Machine-learning estimates, not calculations

1. bulk 2H-WSe2, extra, interstitial oxygen atom beside bromine in place of one selenium atom: ML-predicted HSE06 charge-conserving binding energy for Br_Se(+1) + O_i(-2) → Br_Se–O_i(-1) 1.05 eV
2. diamond cubic Si (Fd-3m), extra H atom between lattice sites immediately neighbouring the Si interstitial: ML-predicted HSE06 binding energy of the pair in charge state +1 2.53 eV
3. hexagonal La2O3, C_La-S_O pair: ML-predicted HSE06 binding energy, neutral complex from neutral partners 1.93 eV
4. quartz-type GeO2, interstitial B atom with charge +3: ML-estimated r2SCAN migration enthalpy 0.8 eV